Estimated by a model fitted to DFT

Ag (100) covered by YbIn (100)
functional: ML-predicted r2SCAN+rVV10
ideal work of separation (W_sep): 2.1 J m⁻²

Fm-3m Co2FeGa(100) on P-4m2 Si3Ge(110) [diamond structure (100)]
functional: ML-predicted r2SCAN+rVV10
remark: this method failed a lab check: work of separation
ideal work of separation (W_sep): 3.39 J m⁻²

Ti₅Si₃ (101̄0) covered by NiSb (101̄0)
functional: ML-predicted r2SCAN+rVV10
ideal work of separation (W_sep): 2.83 J m⁻²

CaF₂ (110) covered by CoB (210)
functional: ML-predicted r2SCAN+rVV10
remark: this method failed a lab check: work of separation
ideal work of separation (W_sep): 0.65 J m⁻²

tetragonal MoO₂ (001) covered by LuMg (100)
functional: ML-predicted r2SCAN+rVV10
ideal work of separation (W_sep): 3.71 J m⁻²

Ni₃Si (111) covered by Ta₃B₂ (110)
functional: ML-predicted r2SCAN+rVV10
ideal work of separation (W_sep): 4.66 J m⁻²

P63/mmc Cr2AlC(0001) on Pm-3n Nb3Ge(100)
functional: ML-predicted r2SCAN+rVV10
ideal work of separation (W_sep): 4.54 J m⁻²

RbPrSe₂ (101̄1) covered by MgSiAs₂ (110)
functional: ML-predicted r2SCAN+rVV10
ideal work of separation (W_sep): 0.41 J m⁻²

P-3m1 Sc2C(0001) on Pm-3m LuMg(110)
functional: ML-predicted r2SCAN+rVV10
ideal work of separation (W_sep): 2.18 J m⁻²

hexagonal CdS (101̄0) covered by TlI (001)
functional: ML-predicted r2SCAN+rVV10
ideal work of separation (W_sep): 0.48 J m⁻²

TiW (110) [bcc (110)] covered by Zn (0001)
functional: ML-predicted r2SCAN+rVV10
ideal work of separation (W_sep): 3.02 J m⁻²

Ir (111) covered by HoHg (111)
functional: ML-predicted r2SCAN+rVV10
ideal work of separation (W_sep): 3.88 J m⁻²